amorphous Lu0.7Sn0.3O1.65 deposited on SiGe by ML-r2SCAN with hybrid band edges (remark: a learned potential made the glass; this method failed a lab check) => electron barrier from the semiconductor into the insulator 0.87 eV
amorphous Ti0.7Ga0.3O1.85 deposited on 4H-SiC by ML-r2SCAN with hybrid band edges (remark: a learned potential made the glass; this method failed a lab check) => electron barrier from the semiconductor into the insulator -0.16 eV